Crystal; Symmetry; System; Theory; Remark; Result
CdTl₂Se₄; I4̄, no. 82; -; ML-r²SCAN+rVV10; -; formation energy from the elements -0.39 eV per atom
BiSb₇O₁₉; P6̄c2, no. 188; paired Bi-on-Sb and Sb-on-Bi antisites, charge: 0; ML-DFT (r2SCAN); -; antisite pair formation energy (nearby sites) 2.40 eV
TeAs₂S₂(001) surface; Cmce, no. 64; -; ML-r²SCAN+rVV10; -; IP 5.27 eV
Ba₀.₅Pb₀.₅Hf₀.₂₅Sn₀.₇₅O₃/PbHfₓSn₁₋ₓO₃ (x = 0.25) heterojunction (substrate: GdScO₃(001)); -; -; an ML model of a dielectric-dependent hybrid + spin-orbit coupling; this method failed a lab check; hole barrier from Ba₀.₅Pb₀.₅Hf₀.₂₅Sn₀.₇₅O₃ into PbHf₀.₂₅Sn₀.₇₅O₃ -0.34 eV
a-ZrAlON (28.4 at.% Zr, 11 at.% Al, 35.1 at.% O and 25.4 at.% N); -; -; ML-r²SCAN+rVV10; a learned potential made the glass; energy of formation -2.66 eV per atom
ScIr₂ deposited on Ga₂AsP(001); -; -; ML-DFT (r2SCAN); -; interfacial energy γ 0.30 J m-2
a-P-Hf-Si (19 at.% Hf and 16 at.% Si, balance P); -; -; ML-DFT (r2SCAN); a learned potential made the glass; mass per unit volume 5.70 g/cc
MgS₁₋ₓSeₓ (x = 0.5)/InₓGa₁₋ₓAs (x = 0.375) heterojunction (substrate: GaAs(110)); -; -; ML-HSE06 + spin-orbit coupling; this method failed a lab check; hole barrier from MgS₀.₅Se₀.₅ into In₀.₃₇₅Ga₀.₆₂₅As -2.21 eV
VH₂ deposited on ZnSe(001); -; -; ML-DFT (r2SCAN); -; interfacial energy γ 1.04 J m-2
film of tetragonal Ti₅Te₄(110) on PbFCl-type LaSF(001); -; -; ML-r²SCAN+rVV10; this method failed a lab check; interfacial work of separation 0.56 J m-2
crystalline W3Ti on amorphous SiO2; -; -; ML-DFT (r2SCAN); "a learned potential made the glass; this method failed a lab check"; gate electrode EWF 4.19 eV
YSi deposited on CdSe(101̄0); -; -; ML-DFT (r2SCAN); -; interfacial energy γ -1.13 J m-2